# ML estimates for possibly hypothetical materials (not first-principles results)

ML-r2SCAN+U gives the (101) surface of LiCoTaO4 in Pnma an IP of 4.93 eV.